Crystal & Symmetry & Functional & Net moment [μB/atom] \\
\hline
Cs$_4$Li$_6$AcFe$_{11}$O$_{23}$ & #7 & ML-r²SCAN+U+rVV10 & 0.002 \\
Hg$_8$Zn$_{23}$FeTe$_{32}$ & #111 & ML-r²SCAN+rVV10 & 0.002 \\
Ag$_3$SnBr$_8$ & #166 & ML-r²SCAN+rVV10 & 0.035 \\
aluminium vanadate & #2 & ML-r²SCAN+rVV10 & 0.000 \\
Hf$_3$Au$_4$Ta$_4$ & #4 & ML-r²SCAN & 0.000 \\
Ti4PdO10 & P-1 & ML-r²SCANh & 0.000 \\
Ca$_2$MgZnAs$_2$Cl$_2$ & #11 & ML-HSE & 0.000 \\
MgSc3InCo7Ru2 & P4mm & ML-r²SCAN & 0.136 \\